Machine-learning estimates, not calculations

Calculations on the Sc_Si substitutional defect next to the Mg-on-Si substitution in α-quartz SiO2 with ML-HSE06 yield a binding energy associated with Mg_Si(0) + Sc_Si(-1) → Mg_Si–Sc_Si(-1) of 1.7 eV.
With surrogate DFT-HSE06, we obtain for a complex of a vanadium interstitial and a copper interstitial in alpha-Al$_{2}$O$_{3}$ (space group R$\bar{3}$c) a binding energy (positive if they attract) (Cu_i(-1) + vanadium_i(0) → Cu_i–vanadium_i(-1)) of 1.5 eV.
With ML-predicted HSE06, we obtain for an oxygen atom occupying an arsenic site next to a missing arsenic atom in zinc-blende AlAs an energy lowering upon pairing, O_As(0) + v_As(+1) → O_As–v_As(+1) of 0.84 eV.
Calculations on a vanadium interstitial defect neighboring a C dopant on a Zr site in monoclinic zirconia with ML-HSE06 yield an Eb for (C_Zr–vanadium_i)^- formed from C_Zr^2- + vanadium_i^+ (energy cost of separating the pair) of 3.01 eV.